Surrogate-model predictions

compound; theory; remark; work of separation [J/m²]
YVO4 (100) with a Pb (001) overlayer; ML-predicted r2SCAN+rVV10; this method failed a lab check: a work of adhesion's change between two substrates; 0.39
Sr2SnS4 (010) with a Ti5Si3 (10-10) overlayer; ML-predicted r2SCAN+rVV10; this method failed a lab check: work of separation; 2.8
Co2MnGa (110) with a NiSi (001) overlayer; ML-predicted r2SCAN+rVV10; -; 3.46
N-terminated MoN (11−20) with a Pt3Sn (111) overlayer; ML-predicted r2SCAN+rVV10; this method has passed no lab check, and failed one on pairs that react; 1.36
YCrO3 (100) with a K2S (110) overlayer; ML-predicted r2SCAN+rVV10; -; 1.26
Ba2HfS4 (001) with a PtS (101) overlayer; ML-predicted r2SCAN+rVV10; -; 1.01
P4/mmm Sr2Nb5O9(001) on P63/mmc InGaO3(11-20); ML-predicted r2SCAN+rVV10; this method failed a lab check: work of separation; 2.25
CaCd2Sb2 (0001) with a NbIr3 (100) overlayer; ML-predicted r2SCAN+rVV10; this method failed a lab check: work of separation; 2.72